Rough figures, taken from calculations and perturbed at random

formula  symmetry  system  method  result
cubic Y2O3  Ia-3  Zr on Y's site next to a vacancy of O  approximate HSE06  pair binding energy for neutral defects (isolated defects minus complex) 0.62 eV
wurtzite AlN  P63mc, #186  defect pair of scandium replacing aluminum and titanium replacing aluminum  approximate HSE06  pair binding energy for Sc_Al^{0} + Ti_Al^{1-} -> (Sc_Al–Ti_Al)^{1-} (isolated defects minus complex) 0.5 eV